Throughout this document, values are a machine-learned model's estimates of what the named functional would produce, not calculations or measurements. Some random noise has been added.

For one Cr atom in an interstitial position at the interface between HfGe (FeB type) and SiGe(001) (remark: an idealized interface), surrogate r2SCAN gives the interface segregation energy as -1.9 eV.
The surrogate r2SCAN prediction for the interfacial segregation energy (energy at the preferred interface site, taking the semiconductor interior as zero) of the Ru/Si(110) interface with a substitutional Sb atom (remark: an idealized interface) is -1.06 eV.
The surrogate r2SCAN number for the interface segregation energy of an interface between Ta5Si3 and Si(111) containing substitutional Ge on the Si site (remark: an idealized interface) is about 0.0 eV.
System: Pd at an interstitial site at an interface site in the amorphous Si0.7Ge0.3O2/Si(001) stack (remark: an idealized interface; a learned potential made the glass); functional: surrogate r2SCAN; segregation energy (energy change on moving the dopant from inside the semiconductor to its most stable interface site): about -2.3 eV.
Property: minimum segregation energy (interface minus semiconductor interior, at the most favourable site); system: Ti at an interstitial site where Lu meets Si(110) (remark: an idealized interface); surrogate r2SCAN value: -1.3 eV.
